Surrogate-model predictions

1. Cmcm CaAg(001) on Pnma YScO3(100): estimated r2SCAN+rVV10 (remark: this method failed a lab check: work of separation) ideal work of separation (W$_{sep}$) 1.5 J/m²
2. RuAl(110) on Si-ended Ti3SiC2(0001) (312 MAX structure): estimated r2SCAN+rVV10 (remark: this method has passed no lab check, and failed one on pairs that react) separation work 4.5 J/m²